Estimates for ideal, clean interfaces

## film of lead(111) [Fm-3m] on CuAl(001) [C2/m]
surrogate r2SCAN+rVV10 results
separation work: 1.82 J/m2

## film of NbRu(111) [P4/mmm] on TiAlN2(001) [P4/mmm] [rock salt (100)]
surrogate r2SCAN+rVV10 results
separation work: 3.4 J/m2

## film of tantalum iridium telluride (001) [Pmn2_1] on CuMnAs(100) [P4/nmm]
surrogate r2SCAN+rVV10 results
separation work: 0.9 J/m2

## Pm-3m ScPt3(111) on P63/mmc Zr(0001)
surrogate r2SCAN+rVV10 results
separation work: 4.69 J/m2

## film of iron palladium (001) [P4/mmm] on LaPt2(110) [Fd-3m]
surrogate r2SCAN+rVV10 results
separation work: 3.29 J/m2

## film of tantalum diarsenide (20-1) [C2/m] on indium(001) [I4/mmm]
surrogate r2SCAN+rVV10 results
separation work: 1.4 J/m2

## film of arsenic(0001) [R-3m] on zinc sulfide (111)B [F-43m]
surrogate r2SCAN+rVV10 results
remark: this method failed a lab check: work of separation
separation work: 0.48 J/m2

## P63/mmc Ru(10-10) on P-6m2 WC(10-11)
surrogate r2SCAN+rVV10 results
separation work: 5.45 J/m2

## film of zirconium monogermanide (010) [Pnma] on zinc germanium nitride (010) [Pna2_1]
surrogate r2SCAN+rVV10 results
remark: this method failed a lab check: work of separation
separation work: 2.25 J/m2

## film of platinum digermanide (010) [Pnnm] on aluminum arsenide (100) [F-43m]
surrogate r2SCAN+rVV10 results
remark: this method failed a lab check: work of separation
separation work: 1.61 J/m2

## film of PrPt2(110) [Fd-3m] on rubidium auride (110) [Pm-3m]
surrogate r2SCAN+rVV10 results
remark: this method failed a lab check: work of separation
separation work: 1.43 J/m2

## FeB-type titanium monosilicide (001) covered by ruthenium(0001)
surrogate r2SCAN+rVV10 results
remark: this method has passed no lab check, and failed one on pairs that react
ideal work of separation (W_sep): 4.63 J/m2

## film of lead zirconate (001) [Pbam] on zinc aluminum telluride (100) [I-4]
surrogate r2SCAN+rVV10 results
separation work: 0.35 J/m2

## film of titanium monoxide (001) [C2/m] on nickel antimonide (10-10) [P6_3/mmc]
surrogate r2SCAN+rVV10 results
separation work: 1.81 J/m2

## film of Zr3Al3C5(0001) [P6_3/mmc] on LaPt2(111) [Fd-3m]
surrogate r2SCAN+rVV10 results
separation work: 3.35 J/m2

## Fm-3m Rh(110) on P63mc MgTe(10-10)
surrogate r2SCAN+rVV10 results
remark: this method failed a lab check: work of separation
separation work: 2.09 J/m2

## P4/mcc NbTe4(110) on Fm-3m ZrN(100)
surrogate r2SCAN+rVV10 results
separation work: 1.05 J/m2

## Pt(111) on V2C(111) (ζ-Fe2N structure)
surrogate r2SCAN+rVV10 results
remark: this method has passed no lab check, and failed one on pairs that react
ideal work of separation (W_sep): 4.55 J/m2

## P63mc ZnS(0001)B on P63/mmc Zr2N2S(0001)
surrogate r2SCAN+rVV10 results
separation work: 0.55 J/m2

## film of zirconium disilicide (010) [Cmcm] on cadmium tin phosphide (110) [I-42d]
surrogate r2SCAN+rVV10 results
remark: this method failed a lab check: work of separation
separation work: 2.06 J/m2

## bismite-type bismuth oxide (−101) covered by sodium(110)
surrogate r2SCAN+rVV10 results
remark: this method failed a lab check: a work of adhesion's change between two substrates
ideal work of separation (W_sep): 0.77 J/m2

## film of vanadium nitride (100) [Fm-3m] on tantalum diboride (10-12) [P6/mmm]
surrogate r2SCAN+rVV10 results
separation work: 2.87 J/m2

## film of NbIr(110) [P4/mmm] on iridium oxide (110) [P4_2/mnm]
surrogate r2SCAN+rVV10 results
separation work: 4.31 J/m2

## film of Sr2Nb5O9(001) [P4/mmm] on iron monoboride (110) [Pnma]
surrogate r2SCAN+rVV10 results
separation work: 1.67 J/m2